Surrogate-model predictions

orthorhombic MnRh4Si3 (manganese rhodium silicide) (space group Pmmm) by ML-r2SCAN => plasma frequency ωp 3.38 eV
orthorhombic Ca4Ni5Pd5Rh10 intermetallic (space group Pmmm) by ML-r2SCAN => plasma frequency ωp 3.70 eV